BaRh2(As2O7)2 (P-1, triclinic), (010) facet by ML-DFT-r2SCAN -> surface energy 0.84 J m-2
1L-MoSSe (Se side down)/gallium(010) by ML-r2SCAN+rVV10 -> work of separation without relaxation 0.38 J m-2